Values estimated by a neural network for possibly hypothetical materials.

formula	theory	remark	static dielectric constant
a-(ZnO)0.565(P2O5)0.176(HfO2)0.176(SnO2)0.082	ML-r²SCAN	a learned potential made the glass	10.5
a-Y0.85La0.15O0.435N0.71	ML-r²SCAN	a learned potential made the glass	22.5
a-(Ta2O5)0.438(TiO2)0.297(Bi2O3)0.125(ZnO)0.141	ML-r²SCAN	a learned potential made the glass	22.5
a-LaO0.435N0.71	ML-r²SCAN	a learned potential made the glass	28.4
a-Al0.39Y0.39Si0.22O1.358N0.168	ML-r²SCAN	a learned potential made the glass	11.8
a-(Y2O3)0.835(TiO2)0.165	ML-r²SCAN	a learned potential made the glass	19.0
amorphous Ge39Sb17Te44	ML-r²SCAN	a learned potential made the glass	35.6
a-(SiO2)0.667(B2O3)0.193(P2O5)0.14	ML-r²SCAN	a learned potential made the glass	3.92